Machine-learning estimates for real and hypothetical materials (not simulated directly):

When Ho$_2$SiO$_4$Te [Pbcm] is calculated with ML-r2SCAN, the static dielectric constant is 19.0.
When non-crystalline SiGeAlO$_x$ (Si:Ge:Al = 59:36:5) is calculated with ML-r2SCAN (remark: a learned potential made the glass), the static relative permittivity is 4.48.
We ran ML-r2SCAN on InGaO$_3$ (01-12) [R-3c] (from the bulk band edges) and found that its ionization energy is 6.67 eV.
When non-crystalline AlZrNbO$_x$ (Al:Zr:Nb = 57:35:8) is calculated with ML-r2SCAN with HSE06's shift (remark: a learned potential made the glass; this method failed a lab check), the estimated optical band gap E$_g$ from the Tauc plot is 4.64 eV.
When a Mo-on-vanadium substitution in CuVO$_3$ [R-3] (under the most favorable growth conditions for the defect) is calculated with ML-r2SCAN with HSE06 band edges (remark: further charges may be stable), the midgap formation energy is 0.19 eV.
When a Te antisite on the Se site in Ag$_2$Al$_2$TeSe$_3$ [C2] (under the most favorable growth conditions for the defect) is calculated with ML-r2SCAN+rVV10 with HSE06 band edges (remark: further charges may be stable), the midgap formation energy is 0.03 eV.
When amorphous C52Si19B18N11 at 2.850 g/cm³ is calculated with ML-r2SCAN+rVV10 (remark: a learned potential made the glass), the modulus of elasticity is 323 GPa.
When a Be-on-B substitution in SrB$_2$S$_4$ [P2$_1$/c] is calculated with ML-HSE06 (remark: further charges may be stable), the transition level ε(0/-1) measured from the VBM is 0.43 eV.